Rh2PdAl9 in C2/m | ML-r²SCAN | ħω_p 4.0 eV